# Output of a DFT surrogate for materials that may not exist (not calculations)

| Formula | Symmetry | Functional | Remark | Predicted band gap [eV] |
|---|---|---|---|---|
| germanium tetrafluoride (GeF4) | #64 | ML-DD-r2SCANH | - | 10.67 |
| Cu2Ni2MgHf2As4 | #6 | ML-HSE | - | 0.00 |
| Cr3HfNiO12 | #198 | ML-HSE | - | 3.55 |
| Lu4Li3Na3O9 | #8 | ML-HSE | - | 5.17 |
| Sr2SnSe4 | Imma | ML-HSE | - | 0.76 |
| CaNi(SeO3)2 | C2/c | ML-HSE | - | 4.62 |
| PtBaNaSbO6 | #131 | ML-HSE | - | 1.29 |
| NpIn2Cl6 | #136 | ML-HSE | - | 1.96 |
| AsBi | P-3m1 | ML-HSE | - | 0.00 |
| Al2PdAsS2 | #119 | ML-DD-r2SCANH with spin-orbit coupling | - | 0.87 |
| Gd2OTe2 | #72 | ML-HSE | - | 0.69 |
| WOTe7Cl5 | #54 | ML-DD-r2SCANH with spin-orbit coupling | - | 1.37 |
| ordered Rb0.5Na0.5DyO2 | #194 | ML-HSE | 4f levels left out | 5.36 |
| V2Pd3S8 | #164 | ML-HSE | - | 1.84 |
| NbYAsO | #129 | ML-HSE | - | 0.00 |
| SbTe19Ir6Os4 | Pmn21 | ML-DD-r2SCANH | - | 0.33 |
| Ba3AgC | P6/mmm | ML-HSE | - | 0.00 |
| Nb2Ti2BaO6 | #44 | ML-HSE | - | 0.05 |
| PdMgEu2O6 | #14 | ML-HSE | - | 2.34 |
| La2PoTe3 | #115 | ML-HSE | - | 0.00 |
| ordered Hf0.125Zr0.875Se2O8 | #12 | ML-HSE | - | 5.43 |
| Cs3BiP2O8 | #164 | ML-HSE | - | 5.05 |
| Pd4CuRb3Se9 | #186 | ML-HSE | - | 1.23 |
| Zn2BiCl7 | #4 | ML-HSE06+D3 | - | 4.72 |
| InMgCuS3 | #81 | ML-HSE | - | 1.90 |
| PtHf3As | #63 | ML-HSE | - | 0.00 |
| rubidium ruthenate (Rb2RuO4) | #62 | ML-HSE | - | 2.75 |
| C14H10N8S2 | P-1 | ML-HSE | - | 3.04 |
| Cs2Rb2ZnBi2 | R-3m | ML-HSE | - | 0.95 |
| Ga2GeTe | #31 | ML-HSE | - | 0.84 |
| C8H2Cl3NO4Ir | P31 | ML-HSE | - | 2.40 |
| CsSbCl4 | #13 | ML-HSE | - | 4.03 |